ML-r2SCAN with HSE06's shift predicts that Al0.35Zr0.34Hf0.31O1.825 glass (remark: a learned potential made the glass; this method failed a lab check) has an estimated Tauc gap of 5.4 eV.
ML-r2SCAN with HSE06's shift gives Ga0.42Ge0.58 glass (remark: a learned potential made the glass; this method failed a lab check) an estimated Tauc gap of 0.6 eV.
ML-r2SCAN with HSE06's shift predicts that a-(GeO2)0.497(Ta2O5)0.204(SiO2)0.229(Nb2O5)0.07 (remark: a learned potential made the glass; this method failed a lab check) has an estimated Tauc gap of 4.9 eV.
ML-r2SCAN with HSE06's shift predicts that Sr0.12Ge0.21Te0.67 glass (remark: a learned potential made the glass; this method failed a lab check) has an estimated Tauc gap of 0.7 eV.
ML-r2SCAN with HSE06's shift predicts that HfAlOxNy glass (Hf:Al = 79:21, O:N = 40:60) (remark: a learned potential made the glass; this method failed a lab check) has an estimated Tauc gap of 3.2 eV.
ML-r2SCAN with HSE06's shift gives amorphous Si60B18N13Zr9 oxide (remark: a learned potential made the glass; this method failed a lab check) an estimated Tauc gap of 5.7 eV.
ML-r2SCAN with HSE06's shift gives Ba0.71Ta0.25W0.04O1.455 glass (remark: a learned potential made the glass; this method failed a lab check) an estimated Tauc gap of 4.7 eV.
ML-r2SCAN with HSE06's shift gives In0.08As0.06C0.1S0.76 glass (remark: a learned potential made the glass; this method failed a lab check) an estimated Tauc gap of 2.2 eV.
ML-r2SCAN with HSE06's shift predicts that SiLaOxNy glass (Si:La = 66:34, O:N = 87:13) (remark: a learned potential made the glass; this method failed a lab check) has an estimated Tauc gap of 5.4 eV.
ML-r2SCAN with HSE06's shift predicts that amorphous Si96Y4 oxide (remark: a learned potential made the glass; this method failed a lab check) has an estimated Tauc gap of 7.3 eV.
ML-r2SCAN with HSE06's shift predicts that Sc0.5Al0.43Zr0.07O1.535 glass (remark: a learned potential made the glass; this method failed a lab check) has an estimated Tauc gap of 5.6 eV.
ML-r2SCAN with HSE06's shift predicts that amorphous Ta46Si34Ni20 oxide (remark: a learned potential made the glass; this method failed a lab check) has an estimated Tauc gap of 4.9 eV.